{"compound": "amorphous alumina covered by NiRe, interfacial oxygen 4.5 nm⁻²", "method": "ML-r²SCAN", "remark": "a learned potential made the glass; this method failed a lab check", "effective workfunction Φ_eff [eV]": 5.02}
{"compound": "amorphous zirconia covered by crystalline Hf3TaC4", "method": "ML-r²SCAN", "remark": "a learned potential made the glass; this method failed a lab check", "effective workfunction Φ_eff [eV]": 4.00}
{"compound": "largely disordered LuZn on amorphous SiO2", "method": "ML-r²SCAN", "remark": "a learned potential made the glass; this method failed a lab check", "effective workfunction Φ_eff [eV]": 3.36}
{"compound": "amorphous hafnium oxide covered by MgPb", "method": "ML-r²SCAN", "remark": "a learned potential made the glass; this method failed a lab check", "effective workfunction Φ_eff [eV]": 3.37}
{"compound": "crystalline HfNbN2 on amorphous HfO2 with 4.5 O/nm² between them", "method": "ML-r²SCAN", "remark": "a learned potential made the glass; this method failed a lab check", "effective workfunction Φ_eff [eV]": 4.42}
{"compound": "amorphous hafnium oxide covered by crystalline Ru3Al", "method": "ML-r²SCAN", "remark": "a learned potential made the glass; this method failed a lab check", "effective workfunction Φ_eff [eV]": 4.39}
{"compound": "amorphous alumina covered by crystalline Rh3Ir, interfacial oxygen 4.5 nm⁻²", "method": "ML-r²SCAN", "remark": "a learned potential made the glass; this method failed a lab check", "effective workfunction Φ_eff [eV]": 5.94}
{"compound": "amorphous silica covered by MoTl", "method": "ML-r²SCAN", "remark": "a learned potential made the glass; this method failed a lab check", "effective workfunction Φ_eff [eV]": 3.86}
{"compound": "amorphous zirconia covered by Au3Be", "method": "ML-r²SCAN", "remark": "a learned potential made the glass; this method failed a lab check", "effective workfunction Φ_eff [eV]": 4.21}
{"compound": "Mo3Nb on amorphous ZrO2", "method": "ML-r²SCAN", "remark": "a learned potential made the glass; this method failed a lab check", "effective workfunction Φ_eff [eV]": 3.98}
{"compound": "amorphous alumina covered by Lu3Sc", "method": "ML-r²SCAN", "remark": "a learned potential made the glass; this method failed a lab check", "effective workfunction Φ_eff [eV]": 3.41}
{"compound": "amorphous hafnium oxide covered by Pd3Ti", "method": "ML-r²SCAN", "remark": "a learned potential made the glass; this method failed a lab check", "effective workfunction Φ_eff [eV]": 4.25}
{"compound": "amorphous alumina covered by MnW, interfacial oxygen 2 nm⁻²", "method": "ML-r²SCAN", "remark": "a learned potential made the glass; this method failed a lab check", "effective workfunction Φ_eff [eV]": 4.30}
{"compound": "amorphous zirconia covered by Tl3Hf", "method": "ML-r²SCAN", "remark": "a learned potential made the glass; this method failed a lab check", "effective workfunction Φ_eff [eV]": 3.70}
{"compound": "crystalline Mo3Pd on amorphous Al2O3 with 4.5 O/nm² between them", "method": "ML-r²SCAN", "remark": "a learned potential made the glass; this method failed a lab check", "effective workfunction Φ_eff [eV]": 4.71}
{"compound": "amorphous silica covered by Mo3Ca", "method": "ML-r²SCAN", "remark": "a learned potential made the glass; this method failed a lab check", "effective workfunction Φ_eff [eV]": 3.08}
{"compound": "amorphous alumina covered by hafnium nitride", "method": "ML-r²SCAN", "remark": "a learned potential made the glass; this method failed a lab check", "effective workfunction Φ_eff [eV]": 4.67}
{"compound": "amorphous alumina covered by crystalline Mo3Ta", "method": "ML-r²SCAN", "remark": "a learned potential made the glass; this method failed a lab check", "effective workfunction Φ_eff [eV]": 4.19}
{"compound": "PbTi on amorphous ZrO2 with 7 O/nm² between them", "method": "ML-r²SCAN", "remark": "a learned potential made the glass; this method failed a lab check", "effective workfunction Φ_eff [eV]": 4.05}
{"compound": "amorphous silica covered by copper", "method": "ML-r²SCAN", "remark": "a learned potential made the glass; this method failed a lab check", "effective workfunction Φ_eff [eV]": 4.12}
{"compound": "amorphous hafnium oxide covered by W3Lu", "method": "ML-r²SCAN", "remark": "a learned potential made the glass; this method failed a lab check", "effective workfunction Φ_eff [eV]": 3.45}
{"compound": "AlPd on amorphous HfSiO4", "method": "ML-r²SCAN", "remark": "a learned potential made the glass; this method failed a lab check", "effective workfunction Φ_eff [eV]": 4.28}
{"compound": "amorphous hafnium oxide covered by crystalline Ba3WN4, interfacial oxygen 2 nm⁻²", "method": "ML-r²SCAN", "remark": "a learned potential made the glass; this method failed a lab check", "effective workfunction Φ_eff [eV]": 3.72}
{"compound": "MnW on amorphous HfO2", "method": "ML-r²SCAN", "remark": "a learned potential made the glass; this method failed a lab check", "effective workfunction Φ_eff [eV]": 3.96}